Surrogate-model predictions

| compound | functional | remark | work of separation [J/m^2] |
|---|---|---|---|
| cubic Cr (100)/orthorhombic BaI<sub>2</sub> (101) stack | ML-predicted r²SCAN+rVV10 | this method failed a lab check: work of separation | 0.44 |
| orthorhombic AuSn<sub>4</sub> (001)/rhombohedral Sb (0001) stack | ML-predicted r²SCAN+rVV10 | - | 0.54 |
| Fm-3m Ni(100) on I4/mmm PbF4(001) | ML-predicted r²SCAN+rVV10 | this method failed a lab check: work of separation | 2.64 |
| I4/mmm In(101) on P-3m1 ZrTe2(0001) | ML-predicted r²SCAN+rVV10 | - | 0.51 |
| cubic Fe<sub>3</sub>Si (100)/orthorhombic In<sub>4</sub>Se<sub>3</sub> (010) stack | ML-predicted r²SCAN+rVV10 | this method failed a lab check: work of separation | 1.62 |
| P63/mmc Os(10-10) on P21/m In6S7(001) | ML-predicted r²SCAN+rVV10 | this method failed a lab check: work of separation | 2.11 |
| Pm-3m NbRh3(111) on Fdd2 PtF4(100) | ML-predicted r²SCAN+rVV10 | this method failed a lab check: work of separation | 2.49 |
| film of Pd (111) on NaTaO<sub>3</sub> (120) | ML-predicted r²SCAN+rVV10 | this method failed a lab check: a work of adhesion's change between two substrates | 0.83 |
| Sr(111) on TaN(11−20) (ε-TaN structure) | ML-predicted r²SCAN+rVV10 | this method has passed no lab check, and failed one on pairs that react | 1.94 |
| P63/mcm Zr5Al3C(0001) on P63/mmc Na3P(0001) | ML-predicted r²SCAN+rVV10 | this method failed a lab check: work of separation | 1.66 |
| tetragonal ZrAl<sub>3</sub> (101)/rhombohedral Ba<sub>3</sub>Nb<sub>2</sub>O<sub>8</sub> (01-12) stack | ML-predicted r²SCAN+rVV10 | this method failed a lab check: work of separation | 1.04 |
| hexagonal VP (10-10)/cubic SrTl (100) stack | ML-predicted r²SCAN+rVV10 | - | 1.68 |
| orthorhombic InS (100)/tetragonal TmOI (001) stack | ML-predicted r²SCAN+rVV10 | - | 0.2 |
| P6/mmm YCu5(10-10) on P63/mmc BN(0001) | ML-predicted r²SCAN+rVV10 | this method failed a lab check: work of separation | 0.43 |
| tetragonal TaRu (111)/cubic GaP (111)A stack | ML-predicted r²SCAN+rVV10 | this method failed a lab check: work of separation | 3.09 |
| P63/mcm Sc5Ge3(10-10) on Ibam Ti6Ge5(011) | ML-predicted r²SCAN+rVV10 | - | 2.68 |